Estimates for ideal, clean interfaces

In(101) on an YSi(111) substrate by estimated r2SCAN+rVV10 (remark: this method has passed no lab check, and failed one on pairs that react) -> work of separation 1.35 J/m²
YSi(001) [Cmcm]/ZrRh₃(100) [Pm-3m] by estimated r2SCAN+rVV10 -> work of separation 4.13 J/m²
BaMoO₃(100) [Pm-3m]/InGaN₂(100) [Pmc2₁] [wurtzite (11-20)] by estimated r2SCAN+rVV10 (remark: this method failed a lab check: work of separation) -> work of separation 2.56 J/m²
Os(0001) on a MoSi₂(110) substrate by estimated r2SCAN+rVV10 (remark: this method has passed no lab check, and failed one on pairs that react) -> work of separation 4.76 J/m²
I-42d CuAlS2(101) on Fm-3m Na2O(110) by estimated r2SCAN+rVV10 -> work of separation 1.17 J/m²
Fm-3m Al(111) on Pnma Ca2SiO4(010) by estimated r2SCAN+rVV10 (remark: this method failed a lab check: work of separation) -> work of separation 1.03 J/m²
ScPd₃(100) [Pm-3m]/CaI₂(0001) [P-3m1] by estimated r2SCAN+rVV10 (remark: this method failed a lab check: work of separation) -> work of separation 0.56 J/m²
NbSe₂(0001) [P6₃/mmc]/V(110) [Im-3m] by estimated r2SCAN+rVV10 -> work of separation 2.85 J/m²
PaIr₃(110) [Pm-3m]/Sn(100) [I4₁/amd] by estimated r2SCAN+rVV10 -> work of separation 3.61 J/m²
FePd(001) [P4/mmm]/TmIn₃(111) [Pm-3m] by estimated r2SCAN+rVV10 -> work of separation 2.85 J/m²
YIr₂(111) [Fd-3m]/ZrNi₃(0001) [P6₃/mmc] by estimated r2SCAN+rVV10 -> work of separation 4.29 J/m²
MnTe(10-10) [P6₃/mmc]/BiSe₂(10-1) [C2/m] by estimated r2SCAN+rVV10 -> work of separation 0.86 J/m²
SrCN₂(01-12) [R-3m]/RbLuS₂(0001) [R-3m] by estimated r2SCAN+rVV10 -> work of separation 0.23 J/m²
I41/amd BaCu2O2(001) on Pm-3m SrZrO3(100) by estimated r2SCAN+rVV10 -> work of separation 2.36 J/m²
Cu₂GeTe₃(010) [Imm2]/B₆As(10-11) [R-3m] by estimated r2SCAN+rVV10 (remark: this method failed a lab check: work of separation) -> work of separation 1.39 J/m²
CdTe(111)B [F-43m]/KNdTe₂(0001) [R-3m] by estimated r2SCAN+rVV10 -> work of separation 0.51 J/m²
W₅Si₃(100) [I4/mcm]/ZnWO₄(010) [P2/c] by estimated r2SCAN+rVV10 (remark: this method failed a lab check: work of separation) -> work of separation 1.65 J/m²
HfRu(111) [Pm-3m]/Ge(110) [Fd-3m] by estimated r2SCAN+rVV10 (remark: this method failed a lab check: work of separation) -> work of separation 3.77 J/m²
Fm-3m Ba2MgWO6(111) on R-3m RbErO2(0001) by estimated r2SCAN+rVV10 -> work of separation 0.85 J/m²
Nb₃Ge(100) [Pm-3n]/Pt₂Si(101) [I4/mmm] by estimated r2SCAN+rVV10 -> work of separation 3.89 J/m²
SrS(100) [Fm-3m]/PtAs₂(100) [Pa-3] by estimated r2SCAN+rVV10 -> work of separation 0.58 J/m²
Ti₃InN(100) [Pm-3m]/Nb₄N₅(001) [I4/m] by estimated r2SCAN+rVV10 -> work of separation 5.59 J/m²
TaB₂(0001) [P6/mmm]/MoTe₂(0001) [P6₃/mmc] by estimated r2SCAN+rVV10 (remark: this method failed a lab check: work of separation) -> work of separation 1.69 J/m²
Fm-3m LiF(100) on Fm-3m CaSe(100) by estimated r2SCAN+rVV10 -> work of separation 0.39 J/m²
FeNi₃(111) [Pm-3m]/WSi₂(101) [I4/mmm] by estimated r2SCAN+rVV10 -> work of separation 4.39 J/m²
P-421c Pd4Se(110) on R-3m Sr3V2O8(01-12) by estimated r2SCAN+rVV10 (remark: this method failed a lab check: work of separation) -> work of separation 1.21 J/m²
Li(110) on V-ended SrVO3(001) (cubic perovskite structure) by estimated r2SCAN+rVV10 (remark: this method has passed no lab check, and failed one on pairs that react) -> work of separation 2.18 J/m²
TmAu(100) [Pm-3m]/MoN(10-10) [P6₃mc] by estimated r2SCAN+rVV10 -> work of separation 3.43 J/m²
Ba₃Nb₂O₈(01-12) [R-3m]/LiH(100) [Fm-3m] by estimated r2SCAN+rVV10 -> work of separation 0.41 J/m²
Ti₃SiC₂(10-12) [P6₃/mmc]/Pt(100) [Fm-3m] by estimated r2SCAN+rVV10 -> work of separation 4.78 J/m²
Hf₂S(0001) [P6₃/mmc]/Ni₃Se₂(01-12) [R32] by estimated r2SCAN+rVV10 -> work of separation 3.44 J/m²
I-42d CuInSe2(110) on R-3m RbSmS2(0001) by estimated r2SCAN+rVV10 -> work of separation 0.23 J/m²